Please note that all values here are machine-learned estimates of the indicated method's results, not actual calculations or measurements. Some random noise has been added.

In this work, the work of separation after relaxation for the interface between RuAl(110) and YAlO3(100) (orthorhombic perovskite structure) containing 5.3e14 atoms/cm² of Mn (remark: this method failed a lab check: a work of adhesion's change between two substrates) at the ML-predicted r2SCAN+rVV10 level is about 1.77 J/m².
Note that the ML-predicted r2SCAN best-site segregation energy (interface minus semiconductor interior) for the Fe_i defect at an interface site in the NbIr3/Ge(110) stack (remark: an idealized interface) is -2.3 eV.
Evaluating the relaxed film-substrate work of separation for the interface between Cu3Au(111) and CaF2(111) (fluorite structure) containing 12.4 atoms of S per square nanometre (remark: this method failed a lab check: a work of adhesion's change between two substrates) with ML-predicted r2SCAN+rVV10 gives 0.3 J/m².
For molybdenum disilicide-type WSi2(001) covered first with F at an areal density of 9.7 nm^-2 and then with TiN(001) (remark: not checked against measurements), we find the ML-predicted r2SCAN work of separation (relaxed, with the impurity staying on whichever surface gives the lower energy) to be 0.3 J/m².
The defect-defect binding energy for the Sn vacancy with the Fe-on-Sn substitution as its nearest neighbour in litharge-type SnO (remark: all defects neutral), according to ML-predicted HSE06, is about 0.5 eV.
Checked the ML-predicted r2SCAN segregation energy for one Ta atom in an interstitial position at the boundary between Si(111) and a film of HfH2 (remark: an idealized interface) and got -2.8 eV.
Note that the ML-predicted HSE06 defect-pair binding energy for Pt at a site normally held by Si directly beside substitutional Sr on the Si site in SiGe (remark: all defects neutral) is 1.03 eV.
Evaluating the segregation energy (minimum dopant energy over interface sites minus its energy within the semiconductor) for Mn at an interstitial site at the Cu/Si(001) interface (remark: an idealized interface) with ML-predicted r2SCAN gives about -1.6 eV.
ML-predicted r2SCAN segregation energy (negative when the best interface site is more stable than a site inside the semiconductor) for the amorphous Nb2O5/Si(001) heterointerface hosting one Li atom in an interstitial position (remark: an idealized interface; a learned potential made the glass): -2.08 eV.
For reference, the ML-predicted HSE06 binding energy (energy released when two neutral defects form a neutral pair) for a complex of Ti substituting for Ge and Ca substituting for Ge at nearest-neighbour separation in germanium is 1.83 eV.
Estimated best-site segregation energy for Pb on SiGe(110) with Te on a host lattice site at the interface (remark: an idealized interface) (ML-predicted r2SCAN): -2.6 eV.
For the stepwise interstitial binding energy of germanium containing an interstitial B atom attached to the SiV cluster (remark: all defects neutral), ML-predicted HSE06 yields 5.7 eV.
This section concerns an extra Co atom between lattice sites where Yb3Ge5 meets Si(111) (remark: an idealized interface), whose segregation energy (minimum dopant energy over interface sites minus its energy within the semiconductor) in ML-predicted r2SCAN is -0.6 eV.
The defect binding energy (pair and separate parts all uncharged, positive means bound) obtained with ML-predicted HSE06 for substitutional O on the S site as a nearest neighbour of the Ru-on-Zn substitution in ZnS (F-43m) is about 1.1 eV.
With ML-predicted HSE06, the pair binding energy (neutral charge states, negative if unbound) for wurtzite ZnO with Nb at a site normally held by Zn sitting right next to one Cl atom in place of a host O atom is -1.1 eV.
For the RuAl(110)/rhombohedral oxyfluoride-type YOF(0001) interface with 8.1e14 Mg atoms per square centimetre (remark: this method failed a lab check: a work of adhesion's change between two substrates), the relaxed interfacial work of separation expected from ML-predicted r2SCAN+rVV10 is 0.9 J/m².
